Values estimated by a neural network for materials that may not exist

Ca2Ir2GaSi3 in No. 8 was studied in ML-DFT-r2SCAN, where its formation enthalpy equals -0.79 eV/atom.